Machine-learning estimates, not calculations

With surrogate DFT-HSE06, we obtain for a pair made of an aluminum dopant on a hafnium site and a silicon dopant on an oxygen site in monoclinic HfO2 (P21/c) a pairing energy ((Al_Hf-Si_O)⁵⁺ from Al_Hf⁻ + Si_O⁶⁺, energy cost of separating the pair) of 3.48 eV.
Calculations on a pair made of a tantalum dopant on a zirconium site and a tantalum dopant on a zirconium site in monoclinic ZrO2 (P21/c) with ML-predicted DFT-HSE06 yield a pairing energy ((Ta_Zr-Ta_Zr)⁰ from Ta_Zr⁰ + Ta_Zr⁰, energy cost of separating the pair) of 0.16 eV.
Calculations on a pair made of a magnesium dopant on an aluminum site and chlorine at an interstitial site in alpha-Al2O3 (R-3c) with ML-DFT-HSE06 yield a pairing energy ((Mg_Al-Cl_i)²⁻ from Mg_Al⁻ + Cl_i⁻, energy cost of separating the pair) of 0.08 eV.
Calculations on a pair made of beryllium at an interstitial site and nickel at an interstitial site in monoclinic Ga2O3 with surrogate DFT-HSE06 yield a pairing energy (Fermi level at the conduction band minimum, energy cost of separating the pair) of 0.43 eV.